1. monoclinic Zn2Ge2SbP3 in C2: ML-r²SCAN+rVV10 and r²SCAN total IR intensity 1783 km/mol
2. orthorhombic Ba2LaGaSe5 in Cmc2_1: ML-r²SCAN+rVV10 and r²SCAN total IR intensity 2033 km/mol
3. orthorhombic Ge3O3N2 in Cmc2_1: ML-r²SCAN total IR intensity 6522 km/mol
4. CuBe2CoO4 in P63/mmc: ML-r²SCAN+U and HSE06 total IR intensity 5512 km/mol
5. orthorhombic BaZnSiS4 in Ama2: ML-r²SCAN+rVV10 and r²SCAN total IR intensity 2342 km/mol
6. monoclinic Zn2Sn2SbAs3 in C2: ML-r²SCAN+rVV10 and r²SCAN total IR intensity 1219 km/mol
7. monoclinic Cu2UO2(TaO4)2 in C2/m: ML-r²SCAN and HSE06 total IR intensity 21849 km/mol
8. triclinic Zn3In4Au2Se12 in P-1: ML-r²SCAN+rVV10 and r²SCAN total IR intensity 3332 km/mol
9. InGaSb2 in I-42d: ML-r²SCAN and HSE06 total IR intensity 521 km/mol
10. NaAg2LuF8 in I422: ML-r²SCAN total IR intensity 2648 km/mol
11. trigonal MgPdTeO6 in P312: ML-r²SCAN total IR intensity 5666 km/mol
12. monoclinic V3Cr2BiO9 in Cc: ML-PBEsol+U total IR intensity 16829 km/mol